| compound | symmetry | case | functional | remark | result |
|---|---|---|---|---|---|
| Mg3SnRh2O8 | #227 | H interstitial (H_i) | an ML model of the study of a defect (r²SCAN, against HSE06's band edges) | further charges may be stable | mid-gap defect formation energy in the most favourable chemical-potential limit 1.6 eV |
| ordered Hg0.4Cd0.4Zn0.2Se | #119 | H interstitial (H_i) | an ML model of the study of a defect (r²SCAN+rVV10, against HSE06's band edges) | further charges may be stable | mid-gap defect formation energy in the most favourable chemical-potential limit 1.0 eV |
| ordered In0.75Al0.25As | #215 | Ni incorporated on the Al sublattice (NiAl), growth conditions most conducive to defect formation | ML-r²SCAN+rVV10 with HSE06 band edges | further charges may be stable | formation energy (EF = Eg/2) 1.6 eV |
| Y2Ge2O7 | #227 | Mg incorporated on the Y sublattice (MgY) | an ML model of the study of a defect (r²SCAN, against HSE06's band edges, with one trapped carrier's self-interaction removed) | further charges may be stable | mid-gap defect formation energy in the most favourable chemical-potential limit 0.1 eV |